ML estimates (not first-principles results):

ML-DFT-PBEsol gives Y$_{6}$As$_{3}$P$_{2}$S in C2/m, no. 12 a modulus of elasticity in shear of 60 GPa.

ML-r²SCAN+rVV10 with HSE06 band edges predicts that monolayer BiOCl on VN(100) (remark: this method failed a lab check) has an n-type Schottky barrier height of -0.39 eV.

ML-r²SCAN and r²SCAN+rVV10 gives Li$_{2}$GeTe$_{2}$Se in Cmc2$_{1}$, no. 36 a static ε$_{r}$ of 9.2.

ML-DFT-r2SCAN gives a film of Cr$_{3}$Mn on amorphous Al$_{2}$O$_{3}$ (remark: a learned potential made the glass) an unrelaxed W$_{ad}$ of 2.49 J/m².

ML-DFT-r2SCAN gives the neutral V$_\text{Ba}$ defect in BaCu$_{3}$Si$_{2}$ in Cmcm, no. 63 (Ba-rich) an E$_{form}$ of 2.69 eV.

ML-r²SCAN+rVV10 predicts that 1L WSi$_{2}$N$_{4}$ contacted by Ru(10-10) has a work per unit area to rigidly separate the interface of 0.61 J/m².

ML-r²SCAN+rVV10 gives a-Al-La-P-Sr-O-N (cation ratio Al:La:P:Sr = 62:21:12:5, N/(N+O) = 0.12) (remark: a learned potential made the glass) a Young modulus of 106 GPa.

ML-r²SCAN+rVV10 gives the Re(0001)–corundum-structured Ga$_{2}$O$_{3}$(11−20) interface (remark: this method failed a lab check) an ideal work of separation of 2.10 J/m².